In place of calculations or measurements, all entries below give a machine-learned model's estimate of what the named method would yield. Some random noise has been added.

The energy of segregation (dopant at the optimal interface site minus dopant in the semiconductor) for an interstitial B atom in the interfacial region of amorphous Al0.6Si0.4O1.7/Si(001) (remark: an idealized interface; a learned potential made the glass), according to estimated r2SCAN, is about -2.2 eV.
Estimated interfacial dopant segregation energy for Bi on a host lattice site at the Ge(111) face beneath a layer of LaPt5 (remark: an idealized interface) (estimated r2SCAN): about -1.5 eV.
Density functional theory with estimated r2SCAN puts the best-site segregation energy for one B atom in place of a host Si atom at the plane of contact between amorphous Y0.8Al0.2O1.5 and Si(001) (remark: an idealized interface; a learned potential made the glass) at -0.2 eV.
In estimated r2SCAN, the interfacial segregation energy associated with interstitial Mo sitting between the YC2 film and the Si(110) surface (remark: an idealized interface) is -1.9 eV.
Checked the estimated r2SCAN solute segregation energy (energy with the dopant at its preferred interface site less that with it in the semiconductor) for a substitutional As atom where Yb3Ge5 (AlB2 type with ordered vacancies) meets Ge(111) (remark: an idealized interface) and got -1.0 eV.
Estimated bulk-to-interface segregation energy for a single Fe interstitial at the buried interface of ZrGe-covered Si(001) (remark: an idealized interface) (estimated r2SCAN): about -2.72 eV.
Result for one Al atom in an interstitial position at the interface between LaRh3 and Ge(001) (remark: an idealized interface), estimated r2SCAN level, best-site segregation energy (interface minus semiconductor interior): about -2.4 eV.
In the case of the Hf_i defect in the interfacial region of amorphous SiO1.22N0.52/SiGe(001) (remark: an idealized interface; a learned potential made the glass), the segregation energy per atom (most stable interface position minus a position inside the semiconductor) from estimated r2SCAN is -5.11 eV.
Using estimated r2SCAN, we find that the segregation energy per dopant atom for one Se atom in place of a host Si atom at the plane of contact between Ta and SiGe(001) (remark: an idealized interface) is -2.90 eV.
Turning to one N atom in an interstitial position at an interface site in the Lu (hcp)/Si(110) stack (remark: an idealized interface), the estimated r2SCAN interface segregation energy (lowest-energy interface site minus semiconductor bulk site) amounts to about -3.8 eV.
The table lists the estimated r2SCAN bulk-to-interface transfer energy (dopant energy at the best interface site minus that in the semiconductor) for the Ni3Ge/Si(111) heterointerface hosting the As_Si substitutional defect (remark: an idealized interface) as -0.6 eV.
Estimated r2SCAN | Al on a host lattice site at the boundary between SiGe(110) and a film of Pd2Si (remark: an idealized interface) | segregation energy per dopant atom | -1.3 eV
What does estimated r2SCAN give for the segregation energy (final minus initial energy as the dopant leaves the semiconductor interior for the best interface site) of Nb6C5 (relaxed from COD 1536531) on Si(111) with N occupying one Si site at the interface (remark: an idealized interface)? -4.2 eV.
Next is a substitutional Zn atom at the junction of Y (hcp) and Ge(111) (remark: an idealized interface), where estimated r2SCAN puts the segregation energy at about -1.0 eV.
